Estimates for ideal, clean interfaces

P63/mmc Re(0001) on Fd-3m Ge(100) was studied in ML-predicted r2SCAN+rVV10 (remark: this method failed a lab check: work of separation), where its interface separation energy equals 2.86 J/m².
tetragonal In(101) with a hexagonal Co(0001) overlayer was studied in ML-predicted r2SCAN+rVV10, where its interface separation energy equals 2.4 J/m².
trigonal AgScSe$_{2}$(10$\bar{1}$2) with a cubic NdZn(110) overlayer was studied in ML-predicted r2SCAN+rVV10 (remark: this method failed a lab check: work of separation), where its interface separation energy equals 1.5 J/m².
tetragonal ScVO$_{4}$(100) with an orthorhombic Na$_{2}$PtO$_{2}$(001) overlayer was studied in ML-predicted r2SCAN+rVV10, where its interface separation energy equals 0.71 J/m².
Within ML-predicted r2SCAN+rVV10, cubic MgS(100) with an orthorhombic Ba$_{3}$GeO(010) overlayer is found to have an interface separation energy of 0.74 J/m².
rhombohedral ZnGeO$_{3}$(0001) with a hexagonal YGa$_{2}$(11$\bar{2}$0) overlayer was studied in ML-predicted r2SCAN+rVV10 (remark: this method failed a lab check: work of separation), where its interface separation energy equals 1.54 J/m².
orthorhombic RbO(001) with a cubic GaSb(100) overlayer was studied in ML-predicted r2SCAN+rVV10, where its interface separation energy equals 0.33 J/m².
tetragonal TaMoN(001) with a cubic LaPd$_{3}$(100) overlayer was studied in ML-predicted r2SCAN+rVV10, where its interface separation energy equals 2.24 J/m².
Cd(0001) on TaSi2(0001) (C40 structure) was studied in ML-predicted r2SCAN+rVV10 (remark: this method has passed no lab check, and failed one on pairs that react), where its work of interfacial separation per unit area equals 1.88 J/m².
Within ML-predicted r2SCAN+rVV10, orthorhombic Ni$_{2}$Si(001) with an orthorhombic HfSi$_{2}$(010) overlayer is found to have an interface separation energy of 4.32 J/m².
Within ML-predicted r2SCAN+rVV10, Ti$_{5}$Si$_{3}$(10$\bar{1}$0) (Mn5Si3 type) covered by Pd(001) (remark: this method has passed no lab check, and failed one on pairs that react) is found to have a work of interfacial separation per unit area of 4.78 J/m².
Within ML-predicted r2SCAN+rVV10, Ga$_{2}$O$_{3}$(100) (β-gallia structure) covered by Ta(110) (remark: this method failed a lab check: a work of adhesion's change between two substrates) is found to have a work of interfacial separation per unit area of 2.09 J/m².
Cu3Au(111) on C(110) (diamond structure) was studied in ML-predicted r2SCAN+rVV10 (remark: this method failed its lab check), where its work of interfacial separation per unit area equals 2.67 J/m².
Im-3m Na(100) on Cmcm ZrSi2(010) was studied in ML-predicted r2SCAN+rVV10, where its interface separation energy equals 1.31 J/m².
hexagonal ZrB$_{2}$(10$\bar{1}$1) with an orthorhombic BaAg$_{2}$(011) overlayer was studied in ML-predicted r2SCAN+rVV10, where its interface separation energy equals 1.79 J/m².
tetragonal TaBO$_{4}$(100) with a trigonal MgCl$_{2}$(0001) overlayer was studied in ML-predicted r2SCAN+rVV10, where its interface separation energy equals 0.25 J/m².
Immm Ti3B4(001) on F-43m InAs(110) was studied in ML-predicted r2SCAN+rVV10 (remark: this method failed a lab check: work of separation), where its interface separation energy equals 1.96 J/m².
tetragonal CaGeN$_{2}$(110) with a cubic AlP(110) overlayer was studied in ML-predicted r2SCAN+rVV10, where its interface separation energy equals 1.55 J/m².
Within ML-predicted r2SCAN+rVV10, NaF(001) (rock salt type) covered by Be(0001) (remark: this method failed a lab check: a work of adhesion's change between two substrates) is found to have a work of interfacial separation per unit area of 0.31 J/m².
Within ML-predicted r2SCAN+rVV10, orthorhombic AgCuS(010) with a cubic BeTe(110) overlayer is found to have an interface separation energy of 0.72 J/m².
orthorhombic Ta$_{5}$B$_{6}$(010) with a monoclinic TaTe$_{2}$(20$\bar{1}$) overlayer was studied in ML-predicted r2SCAN+rVV10, where its interface separation energy equals 1.13 J/m².
Within ML-predicted r2SCAN+rVV10, cubic NaBr(100) with a tetragonal CoGa$_{3}$(001) overlayer (remark: this method failed a lab check: work of separation) is found to have an interface separation energy of 0.39 J/m².
Within ML-predicted r2SCAN+rVV10, Pm-3m TbZn(111) on R-3m Sb2Te2Se(0001) (remark: this method failed a lab check: work of separation) is found to have an interface separation energy of 2.34 J/m².
Within ML-predicted r2SCAN+rVV10, TiO$_{2}$(101) (P4$_{2}$/mnm) with a tetragonal IrO$_{2}$(100) overlayer (remark: this method failed a lab check: work of separation) is found to have an interface separation energy of 2.85 J/m².